These calculated values have been blurred a little, so none is exact.

The approximate HSE06+SOC result for the valence band discontinuity ΔEv (positive if higher in Si0.75Ge0.21875Sn0.03125) of the Si0.75Ge0.21875Sn0.03125–Si0.46875Ge0.53125 heterointerface, coherently strained to (001)-oriented Si0.5Ge0.5 is about -0.3 eV.
The valence band discontinuity ΔEv (positive if higher in In0.125Al0.4375Ga0.4375N) obtained with approximate HSE06+SOC for the In0.125Al0.4375Ga0.4375N–In0.1875Al0.8125N heterointerface, coherently strained to (0001)-oriented GaN (remark: this method failed a lab check: barrier for holes) is 0.18 eV.
With exchange and correlation described by approximate HSE06+SOC, the valence band discontinuity ΔEv (positive if higher in GaAs0.875Sb0.125) for the GaAs0.875Sb0.125–Al0.5625Ga0.4375As heterointerface, coherently strained to (001)-oriented GaAs is 0.5 eV.
In the case of the germanium–Si0.4375Ge0.5625 heterointerface, coherently strained to (110)-oriented Si0.25Ge0.75, the valence band discontinuity ΔEv (positive if higher in Ge) from approximate HSE06+SOC is 0.26 eV.
With approximate HSE06+SOC, the valence band discontinuity ΔEv (positive if higher in Ge) for Ge/Al0.8125Ga0.1875P0.875Sb0.125 on Ge(110) is 1.0 eV.
For Al0.6875Ga0.3125As0.25P0.625Sb0.125/In0.0625Al0.9375P on AlAs0.375P0.625(001), the valence band discontinuity ΔEv (positive if higher in Al0.6875Ga0.3125As0.25P0.625Sb0.125) expected from approximate HSE06+SOC is 0.79 eV.
The entry for the In0.4375Al0.3125Ga0.25P–In0.25Al0.75P heterointerface, coherently strained to (001)-oriented GaAs records the approximate HSE06+SOC valence band discontinuity ΔEv (positive if higher in In0.4375Al0.3125Ga0.25P) as 0.27 eV.
